Predictions of a model fitted to DFT for real and hypothetical materials:

When Ge2SeS3 (I-4) is calculated with ML-r2SCAN, the estimated Eg^dir is 2.5 eV.
When NaYBr₄ (P2/c) is calculated with ML-r2SCAN, the estimated Eg^dir is 4.5 eV.
We ran ML-r2SCAN+rVV10 on C₃Cu₇CdBr₂NO₂ (Pna2₁) and found that its estimated Eg^dir is 0.9 eV.
We ran ML-r2SCAN on AgO₂ (Cc) and found that its estimated Eg^dir is 0.5 eV.